Machine-learning estimates, not calculations

{"compound": "zinc blende aluminum arsenide", "system": "Be_Al-Se_As", "method": "estimated HSE06 hybrid DFT", "binding energy (positive if they attract) (between neutral defects) [eV]": 2.7}
{"compound": "monoclinic gallia", "system": "In_Ga-Mo_Ga", "method": "ML-predicted HSE06 hybrid DFT", "binding energy (positive if they attract) (In_Ga(0) + Mo_Ga(+1) → In_Ga–Mo_Ga(+1)) [eV]": -0.01}
{"compound": "ceria (CeO2)", "space_group": "Fm-3m", "system": "P on Ce's site next to interstitial Na", "method": "ML-HSE06 hybrid DFT", "binding energy (positive if they attract) (P_Ce(-3) + Na_i(+1) → P_Ce–Na_i(-2)) [eV]": 1.14}
{"compound": "ordered Hf0.5Zr0.5O2", "space_group": "Pc", "system": "Be_Zr-N_i, alloy in an ordered configuration", "method": "surrogate HSE06 hybrid DFT", "binding energy (positive if they attract) (between neutral defects) [eV]": 4.47}
{"compound": "α-Al2O3", "space_group": "R-3c", "system": "Sr on Al's site next to interstitial Fe", "method": "ML-predicted HSE06 hybrid DFT", "binding energy (positive if they attract) (Fermi level at the conduction band's bottom) [eV]": 0.31}
{"compound": "diamond cubic silicon", "system": "B_Si-Cl_Si", "method": "ML-HSE06 hybrid DFT", "binding energy (positive if they attract) (B_Si(-1) + Cl_Si(+3) → B_Si–Cl_Si(+2)) [eV]": 1.38}
{"compound": "monoclinic hafnium dioxide", "system": "Lu incorporated on the Hf sublattice neighboring vanadium in an interstitial position", "method": "ML-HSE06 hybrid DFT", "binding energy (positive if they attract) (Lu_Hf(-1) + vanadium_i(+2) → Lu_Hf–vanadium_i(+1)) [eV]": 0.69}
{"compound": "4H-silicon carbide", "system": "Sc_Si-N_i", "method": "ML-predicted HSE06 hybrid DFT", "binding energy (positive if they attract) (Sc_Si(-1) + N_i(0) → Sc_Si–N_i(-1)) [eV]": 0.58}
{"compound": "alpha-quartz silicon dioxide", "system": "Na_Si-Na_i", "method": "ML-HSE06 hybrid DFT", "binding energy (positive if they attract) (between neutral defects) [eV]": 7.75}
{"compound": "wurtzite aluminum nitride", "system": "Zn_Al-Zn_Al", "method": "ML-predicted HSE06 hybrid DFT", "binding energy (positive if they attract) (Zn_Al(-1) + Zn_Al(-1) → Zn_Al–Zn_Al(-2)) [eV]": -0.6}
{"compound": "monoclinic zirconium oxide", "space_group": "P21/c", "system": "K_Zr-Ti_Zr", "method": "estimated HSE06 hybrid DFT", "binding energy (positive if they attract) (K_Zr(-3) + Ti_Zr(-1) → K_Zr–Ti_Zr(-4)) [eV]": -0.2}
{"compound": "wurtzite GaN", "space_group": "P63mc", "system": "Mg on Ga's site next to Mo on Ga's site", "method": "estimated HSE06 hybrid DFT", "binding energy (positive if they attract) (Mg_Ga(-1) + Mo_Ga(+2) → Mg_Ga–Mo_Ga(+1)) [eV]": 0.98}
{"compound": "cubic yttrium(III) oxide", "system": "Ca_Y-Ta_Y", "method": "ML-predicted HSE06 hybrid DFT", "binding energy (positive if they attract) (Fermi level at mid-gap) [eV]": 0.68}
{"compound": "magnesia", "space_group": "Fm-3m", "system": "Hf_Mg-Se_O", "method": "estimated HSE06 hybrid DFT", "binding energy (positive if they attract) (between neutral defects) [eV]": 0.56}
{"compound": "sinoite (disilicon dinitride oxide)", "system": "Nb_Si-O_N", "method": "ML-HSE06 hybrid DFT", "binding energy (positive if they attract) (between neutral defects) [eV]": 2.56}
{"compound": "CuAu-I ordered In0.5Ga0.5As", "space_group": "P-4m2", "system": "Sc_Ga-Sr_Ga, alloy in an ordered configuration", "method": "ML-HSE06 hybrid DFT", "binding energy (positive if they attract) (between neutral defects) [eV]": 0.02}